Machine-learning estimates, not calculations

crystal & method & remark & result \\
\hline
Tl(0001) in contact with TaN-terminated TaN(0001) (ε-TaN type) & estimated r2SCAN+rVV10 & this method has passed no lab check, and failed one on pairs that react & work of separation (WoS) 1.16 J/m² \\
TiIr3(111) (Pm-3m) grown on KO(111) (Cmce) & estimated r2SCAN+rVV10 & this method failed a lab check: work of separation & work of interfacial separation 0.65 J/m² \\
Nb(100) (Im-3m) grown on MnSb(10-10) (P63/mmc) & estimated r2SCAN+rVV10 & - & work of interfacial separation 2.91 J/m² \\
Cu(001) in contact with bixbyite-type Sc2O3(110) & estimated r2SCAN+rVV10 & this method failed a lab check: a work of adhesion's change between two substrates & work of separation (WoS) 1.25 J/m² \\
P63/mmc V2AlC(0001) on Fm-3m Ir(111) & estimated r2SCAN+rVV10 & - & work of interfacial separation 6.62 J/m² \\
Rh(111) in contact with Ti-terminated 211 MAX-type Ti2SnC(0001) & estimated r2SCAN+rVV10 & this method has passed no lab check, and failed one on pairs that react & work of separation (WoS) 5.86 J/m² \\
PbClF(001) (P4/nmm) grown on CdSnP2(100) (I-42d) & estimated r2SCAN+rVV10 & - & work of interfacial separation 0.46 J/m² \\
Ni(110) (Fm-3m) grown on ScAl3(100) (Pm-3m) & estimated r2SCAN+rVV10 & - & work of interfacial separation 4.33 J/m² \\
SrHg(100) (Pm-3m) grown on YSi(111) (Cmcm) & estimated r2SCAN+rVV10 & - & work of interfacial separation 1.47 J/m² \\
Fd-3m Fe3O4(100) on Fm-3m TiN(100) & estimated r2SCAN+rVV10 & - & work of interfacial separation 3.05 J/m² \\
NiB(010) (Cmcm) grown on Ir2P(110) (Fm-3m) & estimated r2SCAN+rVV10 & - & work of interfacial separation 3.36 J/m² \\
Fm-3m Th(100) on P-3m1 HfS2(0001) & estimated r2SCAN+rVV10 & this method failed a lab check: work of separation & work of interfacial separation 1.65 J/m² \\